Learned estimates of DFT results for materials that may not exist:

With ML-r²SCAN, we obtain for Ba2YRhO6 [No. 225] a predicted E_gap of 0.00 eV.
Calculations on Ca vacancy in CaPtSiO5 [Pbam] (in the growth that favours it most) with ML-r2SCAN with HSE06 band edges (remark: further charges may be stable) yield a defect formation energy with EF halfway between the VBM and CBM of 1.38 eV.
Calculations on As3PO10 [No. 15] with ML-r2SCAN+U yield a bulk modulus of 98 GPa.
With ML-r²SCAN, we obtain for GaN (10-10) covered by TaSn2 a specific interface energy γi of 1.35 J/m2.
Calculations on ScO(NO3) [No. 79] with ML-r2SCAN+rVV10 yield an E_form of -1.71 eV per atom.
Calculations on a fcc Pt (110)/orthorhombic VB (001) junction with ML-r2SCAN+rVV10 (remark: this method failed a lab check) yield a separation work of 5.38 J/m2.
Calculations on glassy Se0.41Ge0.22Te0.2Si0.17 with an ML model of a learned potential yield a density of 4.09 g/cm³.
With ML-r2SCAN+rVV10, without spin-orbit coupling, averaged at 300 K, over all directions, we obtain for In2SbTe2 [Cm] a mean hole effective mass mh* of 0.51 m0.